Surrogate-model predictions

formula & space group & system & functional & result \\
\hline
2H-WSe2 & P63/mmc & Ti replacing a W atom next to a vacancy on the W site & surrogate HSE06 & binding energy of the neutral pair 0.89 eV \\
monoclinic HfO2 & P21/c & Cr at an interstitial site with H at an interstitial site as its nearest neighbour & ML-predicted HSE06 & binding energy (positive if they attract) (Cr_i(-1) + H_i(-1) → Cr_i–H_i(-2)) 0.09 eV \\